MgZn$_4$GaCo$_{13}$Pd$_4$ (No. 187) was studied in ML-DFT-r2SCAN, where its negative ratio of transverse to axial strain equals 0.344. PrMgSc$_3$Ni (No. 91) was studied in ML-DFT-r2SCAN, where its negative ratio of transverse to axial strain equals 0.311. TiTh9O20 (C2/m) was studied in ML-DFT-r2SCAN, where its negative ratio of transverse to axial strain equals 0.312. Within ML-DFT-r2SCAN, Zr$_3$Ir$_2$HfAl$_3$ (No. 189) is found to have a negative ratio of transverse to axial strain of 0.330. Within ML-r²SCAN+rVV10, InTaS (No. 129) is found to have a negative ratio of transverse to axial strain of 0.290. HfZrSc$_8$Ni$_5$Pt$_5$ (No. 157) was studied in ML-DFT-r2SCAN, where its negative ratio of transverse to axial strain equals 0.365. Within ML-DFT-r2SCAN, Zr$_2$YNb (No. 11) is found to have a negative ratio of transverse to axial strain of 0.347. Within ML-DFT-r2SCAN, BaGa$_2$Al$_2$ (No. 129) is found to have a negative ratio of transverse to axial strain of 0.216. Within ML-DFT-r2SCAN, Ba$_5$Tm$_8$Zn$_4$O$_{21}$ (No. 87) is found to have a negative ratio of transverse to axial strain of 0.291. Mg8PdBi2 (P4/mmm) was studied in ML-DFT-r2SCAN, where its negative ratio of transverse to axial strain equals 0.310. Within ML-DFT-r2SCAN, TaRuIrTi (F-43m) is found to have a negative ratio of transverse to axial strain of 0.380. VMo$_8$ (No. 139) was studied in ML-DFT-r2SCAN, where its negative ratio of transverse to axial strain equals 0.301. Within ML-DFT-r2SCAN, Ba$_2$In$_2$Sn$_7$ (No. 12) is found to have a negative ratio of transverse to axial strain of 0.328. MgAg$_2$GeBi$_2$Te$_6$ (No. 12) was studied in ML-r²SCAN+rVV10, where its negative ratio of transverse to axial strain equals 0.289. BaCaTe2O7 (Pnma) was studied in ML-DFT-r2SCAN, where its negative ratio of transverse to axial strain equals 0.259. Rb$_4$MnAg$_2$Te$_4$ (No. 6) was studied in ML-r²SCAN+rVV10, where its negative ratio of transverse to axial strain equals 0.299.